Surrogate-model predictions

Formula; Space group; Case; Theory; Remark; Result
zinc-blende gallium arsenide; F-43m; Hf on the Ga site paired with Sn on the Ga site; ML-predicted HSE06; -; binding energy (positive if they attract) (between neutral defects) -0.26 eV
rutile tin dioxide; -; H interstitial paired with a Mn interstitial; estimated HSE06; shallow levels aren't counted; transition level above valence band (+2/+1) 2.31 eV
cubic zinc selenide; -; In on the Zn site paired with a Na interstitial; ML-predicted HSE06; -; binding energy (positive if they attract) (Fermi level at the conduction band's bottom) -0.12 eV
monoclinic HfO2; P21/c; As on Hf's site next to interstitial H; ML-estimated HSE06; shallow levels aren't counted; transition level above valence band (+2/0) 2.93 eV
BN; F-43m; In on B's site next to interstitial Li; ML-predicted HSE06; shallow levels aren't counted; transition level above valence band (+1/-1) 5.01 eV
bixbyite indium oxide; -; W on the In site paired with a Na interstitial; surrogate HSE06; shallow levels aren't counted; transition level below conduction band (+3/+2) 0.04 eV
tantalum carbide; Fm-3m; C-vacancy-assisted migration of C-site Re, rock-salt; estimated r²SCAN; -; migration barrier 4.35 eV
silicon carbide; F-43m; Ti hopping between interstitial positions, 3C, doubly positive; ML-predicted r²SCAN; -; migration barrier 2.58 eV
zinc-blende Si0.5Ge0.5; F-43m; Au on the Ge site paired with an O interstitial, alloy in an ordered configuration; ML-predicted HSE06; -; binding energy (positive if they attract) (Au_Ge(+1) + O_i(0) → Au_Ge–O_i(+1)) 0.57 eV
cubic scandium oxide; -; F on the O site paired with S on the O site; ML-HSE06; shallow levels aren't counted; transition level above valence band (+5/+3) 1.06 eV
2H-aluminum nitride; -; C on the Al site paired with a N monovacancy; ML-estimated HSE06; -; binding energy (positive if they attract) (C_Al(-2) + v_N(-1) → C_Al–v_N(-3)) 3.37 eV
ZrSiO4; I41/amd; Ga on Zr's site next to interstitial Li; surrogate HSE06; shallow levels aren't counted; transition level above valence band (0/-2) 5.67 eV
monoclinic gallium oxide; -; Li on the Ga site paired with P on the Ga site; ML-predicted HSE06; shallow levels aren't counted; transition level below conduction band (+1/0) 3.14 eV
Al2O3; R-3c; W migration by the interstitial mechanism, corundum, charge +4; ML-HSE06; -; migration barrier 4.14 eV
wurtzite beryllium oxide; P63mc; Mg on the Be site paired with a N interstitial; ML-estimated HSE06; -; binding energy (positive if they attract) (Mg_Be(0) + N_i(+2) → Mg_Be–N_i(+2)) 0.4 eV
wurtzite GaN; P63mc; interstitial Cu next to interstitial F; ML-estimated HSE06; shallow levels aren't counted; transition level above valence band (+1/0) 0.94 eV
tetragonal tin monoxide; -; K on the Sn site paired with a Co interstitial; estimated HSE06; -; binding energy (positive if they attract) (between neutral defects) 1.03 eV
cuprous oxide; Pn-3m; La hopping between interstitial positions, cuprite, triply positive; ML-r²SCAN; -; migration barrier 0.85 eV
wurtzite ZnO; P63mc; B on Zn's site next to interstitial F; estimated HSE06; -; binding energy (positive if they attract) (between neutral defects) 2.87 eV
molybdenite (molybdenum disulfide); P63/mmc; Sc on the Mo site paired with a Mo monovacancy; estimated HSE06; -; binding energy (positive if they attract) (Fermi level at mid-gap) 0.65 eV
IGZO; P2/m; Ge on the Zn site paired with a Zn monovacancy, alloy in an ordered configuration; ML-predicted HSE06; -; binding energy (positive if they attract) (Ge_Zn(+2) + v_Zn(-1) → Ge_Zn–v_Zn(+1)) 1.2 eV
C; Fd-3m; N on C's site next to interstitial Li; ML-predicted HSE06; -; binding energy (positive if they attract) (N_C(-1) + Li_i(+1) → N_C–Li_i(0)) 3.65 eV
Si2N2O; Cmc21; Ca on Si's site next to P on N's site; surrogate HSE06; shallow levels aren't counted; transition level above valence band (-1/-2) 3.48 eV
beta-Si3N4; P63/m; K on Si's site next to Zr on Si's site; ML-HSE06; -; binding energy (positive if they attract) (K_Si(-3) + Zr_Si(0) → K_Si–Zr_Si(-3)) 0.41 eV
TiSi2; Fddd; Sr migration by the vacancy mechanism, C54, on Ti's site, paired with a vacancy of Ti; surrogate r²SCAN; -; migration barrier 3.86 eV
ordered Hf0.5Zr0.5O2; Pc; W on the Zr site paired with an O monovacancy, alloy in an ordered configuration; ML-predicted HSE06; shallow levels aren't counted; transition level above valence band (+1/0) 3.83 eV
rutile GeO2; P42/mnm; F on O's site next to Sn on Ge's site; estimated HSE06; -; binding energy (positive if they attract) (F_O(+1) + Sn_Ge(0) → F_O–Sn_Ge(+1)) -0.04 eV
indium phosphide; F-43m; P-vacancy-assisted migration of P-site Cl, zinc-blende, triply positive; surrogate HSE06; -; migration barrier 2.24 eV
c-silicon; -; substitutional B paired with substitutional F; ML-predicted HSE06; -; binding energy (positive if they attract) (B_Si(-1) + F_Si(+1) → B_Si–F_Si(0)) 0.91 eV
CuAu-I ordered InGaAs2; P-4m2; Al on In's site next to a vacancy of As, an ordered alloy; ML-predicted HSE06; -; binding energy (positive if they attract) (Al_In(0) + v_As(+1) → Al_In–v_As(+1)) -0.13 eV
zinc-blende gallium antimonide; F-43m; P on the Ga site paired with Y on the Ga site; estimated HSE06; -; binding energy (positive if they attract) (between neutral defects) 0.28 eV
hafnon (hafnium silicate); -; Fe on the Hf site paired with Ga on the Si site; estimated HSE06; shallow levels aren't counted; transition level above valence band (-2/-3) 4.76 eV